Estimates from a network trained on simulations for real and hypothetical materials (not calculations):

Sb6PTe3 glass was studied in ML-r2SCAN+rVV10 (remark: a learned potential made the glass), where its Young modulus equals 27 GPa.